compound & method & remark & electron barrier [eV] \\
\hline
Ga2Te5 (101) covered by Ni (100) & ML-r2SCAN+rVV10 with HSE06 band edges & this method failed a lab check & 0.8 \\